Caption: CdO6ReSr2 unit cell. ML-estimated average volume per atom: 13.48 Å³/atom.
Nominal ML-estimated volume per atom of Cu3B4Zn2O11: 9.10 Å³ per atom
Short answer: ML-estimated atomic volume of LuH2SeBrO7 is 13.55 Å³.
In addition, the ML-estimated atomic volume of KAgH2WO5 is 12.60 Å³.